Rough figures, taken from calculations and perturbed at random

HfZrO4 (Pc), one Ga atom in place of a host Hf atom directly beside the La-on-Zr substitution, an ordered alloy by approximate HSE06 (remark: some electrons of Ga_Hf–La_Zr(-4) may be the host's own; the host may rearrange around Ga_Hf–La_Zr(-4); some electrons of Ga_Hf(-3) may be the host's own; the host may rearrange around Ga_Hf(-3)) => binding energy associated with Ga_Hf(-3) + La_Zr(-1) → Ga_Hf–La_Zr(-4) 0.16 eV
monoclinic HfO2, nearest-neighbor pair of a H_i interstitial and a Zr atom occupying a Hf site by approximate HSE06 => binding energy of the complex formed via Zr_Hf(0) + H_i(-1) → Zr_Hf–H_i(-1) 0 eV
diamond, nearest-neighbour pair of Sn on the C sublattice and the O_C substitutional defect by approximate HSE06 => binding energy (positive if they attract) (O_C(+2) + Sn_C(0) → O_C–Sn_C(+2)) 2.81 eV
wurtzite GaN, Fe_Ga-V_Ga complex by approximate HSE06 => complex binding energy with E_F at mid-gap -0.22 eV